ML estimates for known or invented materials (not calculations):

Q: What does ML-r²SCAN give for SnSi8C9 (space group P31)?
A: The high-frequency dielectric constant ε$_∞$ (r2SCAN) is 6.95.

Q: What does ML-r²SCAN give for HfLi$_4$Te$_4$ (space group I$\bar{4}$2m)?
A: The ε$_∞$ is 4.66.

Task: estimate the ML-r²SCAN result for GeNi$_2$PbSnTe$_4$ (space group Cc).
Answer: ε$_∞$ 26.5

Task: estimate the ML-r2SCAN and r2SCAN+rVV10 result for MgCd2S3 (space group Cmc21).
Answer: ε$_∞$ 4.75

Task: estimate the ML-r²SCAN result for ZnTiO3 (space group R-3).
Answer: high-frequency dielectric constant ε$_∞$ (r2SCAN) 5.28

Task: estimate the ML-HSE06 result for C26H10F8 (space group Cmcm).
Answer: ε$_∞$ 3.04

Q: What does ML-HSE06 give for LiBaAlF6 (space group P212121)?
A: The ε$_∞$ is 2.09.

Task: estimate the ML-r²SCAN result for CaMnS$_3$Sr (space group Pnma).
Answer: high-frequency dielectric constant ε$_∞$ (r2SCAN) 5.05

Q: What does ML-r²SCAN give for AsCuSr (space group P6$_3$/mmc)?
A: The ε$_∞$ is 12.0.

Q: What does ML-HSE06 give for H$_5$KO$_6$P$_2$ (space group C2/c)?
A: The ε$_∞$ is 2.21.

Task: estimate the ML-r²SCAN result for O$_{22}$PtSr$_6$Ti$_7$ (space group Cc).
Answer: ε$_∞$ 5.68

Q: What does ML-r²SCAN give for BN$_5$Sc$_4$ (space group I4/m)?
A: The high-frequency dielectric constant ε$_∞$ (r2SCAN) is 8.8.

Q: What does ML-r²SCAN give for CsHf3Mg2Bi3Se13 (space group Pmm2)?
A: The high-frequency dielectric constant ε$_∞$ (r2SCAN) is 7.99.

Task: estimate the ML-HSE06 result for GdOPZn (space group P4/nmm).
Answer: ε$_∞$ 8.0

Q: What does ML-r²SCAN give for Li$_8$Mg$_7$NiO$_{16}$Rb$_8$ (space group Cm)?
A: The high-frequency dielectric constant ε$_∞$ (r2SCAN) is 3.07.

Task: estimate the ML-HSE06 result for AsInSeSn (space group P3m1).
Answer: ε$_∞$ 9.7